Rough figures, taken from calculations and perturbed at random

Calculations on a Ta atom occupying a Hf lattice site neighboring a Sc atom occupying a Hf lattice site in monoclinic hafnia [P21/c] with approximate HSE06 yield a binding energy (positive if they attract) (Sc_Hf(-1) + Ta_Hf(+1) → Sc_Hf–Ta_Hf(0)) of 0.46 eV.
With approximate HSE06, we obtain for a Ti atom occupying a Zr lattice site neighboring a Ge atom occupying a Zr lattice site in baddeleyite (zirconium dioxide) a binding energy (positive if they attract) (Ge_Zr(-2) + Ti_Zr(-1) → Ge_Zr–Ti_Zr(-3)) of 0.02 eV.
Calculations on Ge on Si's site next to N on O's site in alpha-quartz SiO2 [P3221] with approximate HSE06 yield a binding energy (positive if they attract) (Ge_Si(0) + N_O(-1) → Ge_Si–N_O(-1)) of 0.48 eV.